Predictions of a model fitted to DFT for real and hypothetical materials (not simulated directly):

compound & space group & system & theory & remark & result \\
\hline
In0.375Al0.125Ga0.5As/In0.125Ga0.875As0.3125Sb0.6875 interface, strained to InAs (001) & - & - & ML-HSE06 + SOC & this method failed a lab check & Ev(In0.375Al0.125Ga0.5As) - Ev(In0.125Ga0.875As0.3125Sb0.6875) -0.35 eV \\
triclinic Mg3Ti6VCrO16 & P-1, No. 2 & - & ML-r2SCAN+U & - & predicted band gap Eg 0.70 eV \\
MgIrIn4 & Pmma & - & ML-r2SCAN & - & free-carrier plasma frequency 4.06 eV \\
Mg2AlAu & P21/m & - & ML-r2SCAN & - & predicted band gap Eg 0.00 eV \\
orthorhombic SrAg2Zn & Pnma, No. 62 & - & ML-r2SCAN, quasi-harmonic to first order & - & average linear CTE at 300 K (r2SCAN) 20.2 ppm/°C \\
Ti4IrP & P4/mcc & Ir and Ti on each other's sites, charge: 0 & ML-r2SCAN & - & close anti-site pair energy 1.60 eV \\
Pd host with B solute at T = 600 K & - & - & ML-r2SCAN & - & free energy of grain boundary segregation -0.33 eV \\
β-Al0.25In0.25Ga1.5O3/β-Al1.5In0.5O3 on β-Al0.25Ga1.75O3(010) & - & - & an ML model of a dielectric-dependent hybrid + SOC & this method failed a lab check & Ev(β-Al0.25In0.25Ga1.5O3) - Ev(β-Al1.5In0.5O3) 0.25 eV \\
CsRb2Zn3Ga3F18 & P21 & - & ML-r2SCAN & - & predicted band gap Eg 5.16 eV \\
rhombohedral TiMo4C5 & R-3m, No. 166 & (10-14) facet & ML-r2SCAN & - & E_vac − EF 4.31 eV \\
orthorhombic CsAcSnSe3 & Pmmm, No. 47 & - & ML-HSE06 & - & predicted band gap Eg 1.36 eV \\
cubic FeAu & Pm-3m, No. 221 & neutral missing Au atom, under gold-rich conditions & ML-r2SCAN & - & energy of formation 1.05 eV \\
InxGa1−xAs (x = 0.375)/In0.5Al0.5As0.0625P0.9375 interface, strained to InP (001) & - & - & ML-HSE06 + SOC & this method failed a lab check & Ec(In0.5Al0.5As0.0625P0.9375) - Ec(In0.375Ga0.625As) 0.64 eV \\
triclinic BiTiO(ScO4) & P-1, No. 2 & - & ML-HSE06 & - & predicted band gap Eg 4.12 eV \\
Bi2O2Se (103) [I4/mmm]/BaTiO3 (110) [P4mm] stack & - & - & ML-r2SCAN+rVV10 with HSE06 band edges & - & Ev(Bi2O2Se) - Ev(BaTiO3) 1.62 eV \\
Pd3Pt deposited on amorphous HfO2 & - & - & ML-r2SCAN & a learned potential made the glass; this method failed a lab check & effective gate work function φm,eff 4.94 eV \\
amorphous Al40Zn34Hf26 oxide & - & - & ML-r2SCAN with HSE06's shift & a learned potential made the glass; this method failed a lab check & predicted E_Tauc 4.60 eV \\
monoclinic BiCrF5 & C2/c, No. 15 & - & ML-r2SCAN+U and HSE06 & - & high-frequency dielectric constant ε∞ 2.51 \\
monolayer α-In2Se3 (tetrahedral In down) on Pd(111) & - & - & ML-r2SCAN+rVV10 with HSE06 band edges & this method failed a lab check & ΦBn 0.61 eV \\
amorphous AlO1.09Sb0.27/InGaAs2 heterojunction & - & - & ML-r2SCAN with hybrid band edges & a learned potential made the glass; this method failed a lab check & conduction-band offset ΔEc (barrier for electrons) 2.28 eV \\
tetragonal MgAl2GeN4 & I-42m, No. 121 & H in an interstitial position & an ML model of the study of a defect (r2SCAN, against HSE06's band edges) & further charges may be stable & mid-gap defect formation energy in the most favourable chemical-potential limit 1.59 eV \\
monoclinic Ti3Cu2Zn & P2/m, No. 10 & - & ML-r2SCAN & - & formation energy from the elements -0.12 eV per atom \\
KTaO3/LaGa0.25Sc0.75O3 on GdScO3(001) & - & - & an ML model of a dielectric-dependent hybrid + SOC & this method failed a lab check & Ev(KTaO3) - Ev(LaGa0.25Sc0.75O3) -0.15 eV \\
tetragonal Ti3Tl5In3Se9 & I4/mmm, No. 139 & (101) facet & ML-r2SCAN+rVV10 & - & surface energy 0.35 J/m^2 \\
trigonal Mg2SiO4 & P-3m1, No. 164 & Co incorporated on the Si sublattice, under the most favorable growth conditions for the defect & ML-r2SCAN with HSE06 band edges & further charges may be stable & E_form (EF at midgap) 1.26 eV \\
orthorhombic Ba3AgS2 & Cmcm, No. 63 & - & ML-r2SCAN+rVV10 & - & modulus of rigidity (G) 17.4 GPa \\
amorphous Ge36Sb5As33Si26 & - & - & ML-r2SCAN+rVV10 & a learned potential made the glass & ΔEf 0.09 eV per atom \\
KNbO3/AgNbO3 on K0.5Ag0.5NbO3(001) & - & - & an ML model of a dielectric-dependent hybrid + SOC & this method failed a lab check & Ev(KNbO3) - Ev(AgNbO3) -0.68 eV \\
tetragonal ZrMnGe & I4/mmm, No. 139 & - & ML-r2SCAN & - & predicted band gap Eg 0.00 eV \\
XeF2 (101) [I4/mmm]/CaCrO4 (101) [I4_1/amd] stack & - & - & ML-r2SCAN+rVV10 with HSE06 band edges & - & Ev(XeF2) - Ev(CaCrO4) -0.99 eV \\
amorphous Si52Al24Ti16Pt8 oxide & - & - & ML-r2SCAN & a learned potential made the glass & static dielectric constant 6.36 \\
Ga2AsP (001) contacted by V3Sn & - & - & ML-r2SCAN with HSE06 band edges & this method failed a lab check & ΦBn 1.06 eV \\